# Predictions of a model fitted to DFT for materials that may not exist

| Crystal | Space group | Case | Theory | Remark | Result |
|---|---|---|---|---|---|
| YTeS | Immm | - | ML-r2SCAN+rVV10 | - | G 25.5 GPa |
| CuMg2GaSe4 | I-42m, tetragonal | Li-on-Mg substitution, at the defect's most favorable μ limit | ML-r2SCAN with HSE06 band edges | further charges may be stable | formation energy (EF = Eg/2) 0.14 eV |
| Na2ZnHfO4 | P41, tetragonal | - | ML-r2SCAN+U | - | bulk modulus B0 103 GPa |
| RhPb on Cd2SeTe(001) | - | - | ML-r2SCAN with HSE06 band edges | this method failed a lab check | Ec − EF at the interface 0.07 eV |
| InxGa1−xSb (x = 0.125)/Al0.625Ga0.375As0.125Sb0.875 heterojunction, coherently strained to (001)-oriented GaAs | - | - | ML-HSE06 + spin-orbit coupling | this method failed a lab check | valence band step from the second layer to the first layer 0.45 eV |
| LiZr2N3 | I4/mmm | neutral N vacancy, N-rich | ML-DFT-r2SCAN | - | E_form 2.85 eV |
| YLa3O6 | Ia-3, cubic | N-on-O substitution | ML-DFT-HSE06 | further charges may be stable | (0/+1) CTL above the VBM 1.69 eV |
| Fe6CoRh | Cmmm | - | ML-DFT-PBEsol | - | room-temperature resistivity 5.4 uOhm cm |
| Y2SnSeTe3 | R3m, rhombohedral | - | ML-vdW-DF-cx | - | formation energy -1.14 eV per atom |
| glassy Cu-Co-Hf (41 at.% Co and 8 at.% Hf, balance Cu) | - | - | ML-DFT-r2SCAN | a learned potential made the glass | density (d) 9.77 g cm⁻³ |
| SnTi2O2(PO4)2 | P21/c, monoclinic | - | ML-r2SCAN+U and HSE06 | - | static dielectric constant 18.6 |
| K3Rb3Li8Ag8Te2 | P63mc, hexagonal | - | ML-DFT-r2SCAN | - | estimated band gap 0.00 eV |
| CaMg2 on AlGaN2(10-10) | - | - | ML-DFT-r2SCAN | - | γ_int 0.24 J m⁻² |
| YCuTeS | P21/c, monoclinic | - | ML-DFT-r2SCAN | - | formation energy -1.35 eV per atom |
| YMg3Ni7Rh | R3m | - | ML-DFT-r2SCAN | - | estimated band gap 0.00 eV |
| C12H12AgNb3O3S | P-1, triclinic | - | ML-r2SCAN+rVV10 | - | estimated band gap 2.08 eV |